None of the values below was calculated or measured; each is a machine-learned estimate of what the named method would yield. Some random noise has been added.

If estimated r2SCAN+rVV10 is used for a film of Cr(110) on bixbyite-type Y2O3(110) with an amount of N equivalent to 0.17 ML at the interface (remark: this method failed a lab check: a work of adhesion's change between two substrates), the resulting relaxed adhesion energy (work per area to split the interface, minimized over which surface keeps the impurity) is about 1.1 J/m2.
The value we adopt for the estimated r2SCAN+rVV10 relaxed work of separation (impurity left on the energetically preferred surface) of NiAl(110) on Ti-ended TiB2(0001) (aluminium diboride structure) with 1/3 ML of C trapped beneath the film (remark: this method has passed no lab check, and failed one on pairs that react) is 4.1 J/m2.
Our estimated HSE06 estimate of the pair binding strength (energy by which the neutral pair lies below its separate neutral constituents) for the 1NN complex of a vacant B site with the Br_N substitutional defect in BN (F-43m) is 8.9 eV.
When the complex formed when the Hf_i defect joins a single Sn3V defect in silicon is treated with estimated HSE06, the trapping energy (energy released when the neutral cluster binds one more neutral interstitial) is about 1.7 eV.
Based on estimated r2SCAN, the dopant segregation energy (best interface site relative to the semiconductor interior, negative if the interface is preferred) for an interstitial Al atom at an interface site in the Ni2B/Si(001) stack (remark: an idealized interface) is estimated at -1.9 eV.
For the binding energy of the nearest-neighbour configuration of Sc occupying one Si site and Cd on a host lattice site in silicon (remark: all defects neutral), estimated HSE06 yields 1.4 eV.
Based on estimated r2SCAN, the dopant segregation energy (best interface site relative to the semiconductor interior, negative if the interface is preferred) for an extra Zn atom between lattice sites where YZn (relaxed from COD 1541248) meets SiGe(001) (remark: an idealized interface) is estimated at -2.0 eV.
